Task: estimate the ML-r2SCAN+rVV10 result for Pb (100) (Fm-3m) covered by Ir2Si (001) (Pnma) (remark: this method failed a lab check).
Answer: work of separation 2.28 J/m^2

Q: What does ML-r2SCAN give for the Fe–Mg antisite pair in Mg6FeO8 in Fm-3m (charge: 0)?
A: The energy required to interchange two atoms on nearby lattice sites is 1.19 eV.

Task: estimate the ML-r2SCAN+rVV10 result for Cs4Ti4Se7S4N in P-1.
Answer: G 8.2 GPa

Task: estimate the ML-r2SCAN+rVV10 with HSE06 band edges result for In (101) (I4/mmm)/Pr2O3 (100) (Ia-3) (remark: this method failed a lab check; 4f levels left out).
Answer: electron injection barrier 1.43 eV

Task: estimate the ML-r2SCAN result for the KZnAs(201) surface in P2_13.
Answer: ΔE_H* (r2SCAN) 0.28 eV

Task: estimate the ML-r2SCAN result for the (11-1) surface of Sc2CuAlO6 in P21/c.
Answer: E_surf 1.51 J/m^2

Task: estimate the ML-r2SCAN result for the NbTi–a-HfSiO4 interface (remark: a learned potential made the glass; this method failed a lab check).
Answer: EWF 4.03 eV

Q: What does ML-r2SCAN give for Sr2TiSiO8 in P4/m?
A: The estimated energy band gap is 2.85 eV.

Task: estimate the ML-r2SCAN with HSE06's shift result for Y2O3-Al2O3-B2O3 glass (38 mol% Al2O3 and 12 mol% B2O3, balance Y2O3) (remark: a learned potential made the glass; this method failed a lab check).
Answer: estimated Tauc band gap 5.77 eV

Task: estimate the ML-r2SCAN+rVV10 result for NaP5 in Pnma (temperature: 300).
Answer: direction-averaged phonon thermal conductivity of the isotopically pure crystal at 300 K from the Boltzmann transport equation with r2SCAN 1.61 W/(m K)

Q: What does ML-r2SCAN+rVV10 give for the (101) surface of LaIrIn2Bi in P4/mmm?
A: The E_surf is 0.93 J/m^2.

Task: estimate the ML model of the study of adsorption in HSE06+D4 (starting from r2SCAN's structures) result for the V12Ni3B2O28(110) surface in P4_2/mnm.
Answer: adsorption energy ΔE_H calculated with HSE06+D4 -0.99 eV